Estimates, from a fitted model

# ML-estimated bulk modulus K [gigapascals]; ML-estimated thermal conductivity κ [W/(m K)]
YBiFe2O6 | 150 2.83
Ta0.3W0.7B | 340 40.6
KAgI2 | 16 0.409
Nb2Cu4O9 | 90 2.71
C0.2B0.8N | 110 41.7
cubic Mo3Sb5.59Te1.41 (Im-3m) | 110 3.92
Sr3Si4As6 | 55 4.56
BaSr2Zr2O7 | 130 2.14